Rough figures, taken from calculations and perturbed at random

Formula & Space group & Case & Functional & Remark & Result \\
\hline
Hf0.5Zr0.5O2 in hafnia's polar orthorhombic form, with Hf and Zr in alternate (001) planes & - & Y on the Zr sublattice in the first coordination shell of Al occupying one Hf site & approximate HSE06 & - & binding energy (positive if they attract) (Al_Hf(-1) + Y_Zr(-1) → Al_Hf–Y_Zr(-2)) 0.15 eV \\
4H-SiC & - & Al on Si's site next to Si on C's site & approximate HSE06 & - & binding energy for all-neutral constituents 0.72 eV \\
monoclinic ZrO2 & - & Ti at a site normally held by Zr and a vacancy left by a missing Zr atom side by side & approximate HSE06 & the host may rearrange around Ti_Zr–v_Zr(0); Ti_Zr–v_Zr can rearrange into a lower defect; the host may rearrange around v_Zr(0); v_Zr can rearrange into a lower defect & neutral complex dissociation energy 0.13 eV \\
monoclinic HfO2 & - & As interstitial [-1] & approximate r2SCAN & - & long-range migration barrier (within the (1 0 0) plane) 1.75 eV \\
InGaZnO4 & - & interstitial N atoms [-1], ordered crystalline & approximate HSE06 & - & migration barrier (along [0 1 0]) 1.5 eV \\
zinc-blende GaP & - & interstitial H & approximate HSE06 & - & +1/-1 level relative to the VBM 1.02 eV \\
wurtzite GaN & - & O on the N sublattice directly beside N at an interstitial site & approximate HSE06 & the host may rearrange around O_N–N_i(+1) & position of the +1/0 level above the VBM 1.39 eV \\
bulk 2H-WSe2 & - & substitutional N on the Se site adjacent to the W vacancy & approximate HSE06 & - & defect-pair binding energy for N_Se(-1) + v_W(0) → N_Se–v_W(-1) -0.4 eV \\
wurtzite AlN & - & Zn substituting for Al next to a Zr atom occupying an Al site & approximate HSE06 & - & binding energy (positive if they attract) (Zn_Al(0) + Zr_Al(+1) → Zn_Al–Zr_Al(+1)) 0.28 eV \\
α-Al2O3 & - & Zn on the Al sublattice adjacent to a single Al vacancy & approximate HSE06 & Zn_Al–v_Al can rearrange into a lower defect & -1/-2 thermodynamic level (from VBM) 1.68 eV \\
α-quartz SiO2 & - & single Ge atom replacing Si paired with Ge substituting for Si at nearest-neighbour distance & approximate HSE06 & Ge_Si–Ge_Si(-2) has rearranged away from the named sites; some electrons of Ge_Si–Ge_Si(-2) may be the host's own; the host may rearrange around Ge_Si–Ge_Si(-2) & binding energy (attraction positive) for Ge_Si(-1) + Ge_Si(-1) → Ge_Si–Ge_Si(-2) 0.47 eV \\
CoSi2 & Fm-3m & H migration by the interstitial mechanism, fluorite-type & approximate r2SCAN & - & activation energy for migration (in all three dimensions) 0.52 eV \\
anatase (TiO2) & - & H_i-H_i complex & approximate HSE06 & - & binding energy (positive if they attract) (between neutral defects) -0.28 eV \\
diamond-cubic Ge & Fd-3m & complex of an Al atom occupying a Ge site and a Sn_Ge substitution & approximate HSE06 & - & binding energy when E_F lies at mid-gap 0.13 eV \\
zircon, ZrSiO4 & - & substitutional N on the O site with N substituting for O as its nearest neighbour & approximate HSE06 & N_O–N_O(+4) may not be converged; the host may rearrange around N_O–N_O(+4) & binding energy (positive if they attract) (N_O(+2) + N_O(+2) → N_O–N_O(+4)) 3.33 eV \\
MgO & - & N_O-V_O pair with charge -1, rock-salt & approximate r2SCAN & - & rate-limiting migration barrier (in all three dimensions) 5.5 eV \\
wurtzite ZnO & - & V_Zn-H_i pair & approximate HSE06 & - & binding energy of the complex formed via v_Zn(0) + H_i(+1) → v_Zn–H_i(+1) 1.91 eV \\
cubic Y2O3 & - & nearest-neighbor pair of a vacant Y site and N on the O site & approximate HSE06 & - & transition level above valence band (+2/+1) 2.07 eV \\
rutile GeO2 & - & Sb at a Ge site next to a missing O atom & approximate HSE06 & - & neutral-state association energy 1.35 eV \\
silicon & - & first-neighbour pair formed by one Te atom in place of a host Si atom and a single Te atom replacing Si & approximate HSE06 & - & binding energy of the 0 complex 1.1 eV \\
β-Si3N4 & - & boron at a silicon site next to the nitrogen vacancy & approximate HSE06 & B_Si–v_N(-2) has rearranged away from the named sites & ε(0/-2) above the valence band maximum 4.65 eV \\
La2O3 & - & +3 state of In on interstitial sites, hexagonal & approximate r2SCAN & The lowest form's or the saddle's largest moves, in the smaller cell and then in HSE06, add up to over 0.8 Å, so HSE06's value is less sure & migration barrier (within the (0 0 1) plane) 1.86 eV \\
bixbyite In2O3 & - & one N atom in place of a host O atom next to Hf at a site normally held by In & approximate HSE06 & Hf_In–N_O(+5) has rearranged away from the named sites; Hf_In–N_O(+5) may not be converged; Hf_In–N_O(+3) has rearranged away from the named sites & energy of the +5/+3 transition above the valence band top 1.21 eV \\
diamond & - & Sn at a site normally held by C directly beside Al substituting for C & approximate HSE06 & - & transition level above valence band (+1/0) 3.49 eV \\